Surrogate-model predictions

compound, space group, system, method, result
hexagonal GaN, -, Y replacing Ga neighboring Fe replacing Ga, ML-estimated HSE06, binding energy (positive if they attract) (Fe_Ga(-1) + Y_Ga(0) → Fe_Ga–Y_Ga(-1)) 0.13 eV
4H-CSi, "P63mc, no. 186", Ge replacing Si neighboring Ag replacing Si, ML-predicted HSE06, binding energy (positive if they attract) (Ag_Si(0) + Ge_Si(0) → Ag_Si–Ge_Si(0)) -0.07 eV